* a-Ga₀.₈Sc₀.₂O₁.₅ on GaAs: ML-r²SCAN with hybrid band edges (remark: a learned potential made the glass; this method failed a lab check) electron barrier 0.35 eV
* Sn₅SbTe₄ (110) surface (I4/m): ML-DFT-r2SCAN surface energy 0.23 J/m²